Approximate values from a learned model for real and hypothetical materials

* orthorhombic GeI2 [Pnma]: ML-HSE06 hybrid DFT high-frequency dielectric constant 6.7
* hexagonal Ba5Fe3O12Br [P63/m]: ML-HSE06 hybrid DFT high-frequency dielectric constant 3.7
* Al14P8Te9 [P21]: ML-r2SCAN meta-GGA r2SCAN electronic dielectric constant 7.6
* orthorhombic BaMgTe2 [Pnma]: ML-HSEsol high-frequency dielectric constant 6.2
* Au2GeS3 [Cmc21]: ML-r²SCAN and r²SCAN+rVV10 high-frequency dielectric constant 6.9
* tetragonal K2RbAl3H11 [P43]: ML-r2SCAN meta-GGA r2SCAN electronic dielectric constant 3.0
* tetragonal SrSe2S [P-421m]: ML-r2SCAN meta-GGA r2SCAN electronic dielectric constant 6.8
* monoclinic NaCaMgAlSi4O12 [C2]: ML-r2SCAN meta-GGA high-frequency dielectric constant 2.7
* rhombohedral CaCdO3 [R3]: ML-r2SCAN meta-GGA r2SCAN electronic dielectric constant 4.0
* monoclinic BeCd2HgTe5P2S2 [P21/c]: ML-HSE06 hybrid DFT high-frequency dielectric constant 8
* tetragonal Ba2WO5 [P4mm]: ML-r2SCAN meta-GGA r2SCAN electronic dielectric constant 3.7
* monoclinic CaYCrSeO6 [Pc]: ML-HSE06 hybrid DFT high-frequency dielectric constant 4.5
* rhombohedral MgNiO2 [R-3m]: ML-HSE06, on the structure from r²SCAN+U high-frequency dielectric constant 3.8
* Ra2PCl [R-3m]: ML-r2SCAN meta-GGA r2SCAN electronic dielectric constant 5.0
* rhombohedral LiFeTi2O6 [R3]: ML-HSE06 hybrid DFT high-frequency dielectric constant 5.1
* rhombohedral CaMgS2 [R-3m]: ML-r²SCAN and r²SCAN+rVV10 high-frequency dielectric constant 4.8